Estimated by a model fitted to DFT

ML-HSE06 run on 3C-SiC in F-43m, Al substituting for Si next to one O atom in place of a host Si atom (remark: shallow levels aren't counted) finished: transition level above valence band (0/-1) = 1.72 eV